Crystal & Theory & Interface energy [J/m^2] \\
\hline
Hf5Si3 on top of Si(110), with interfacial Pd & ML-DFT (r2SCAN) & 0.53 \\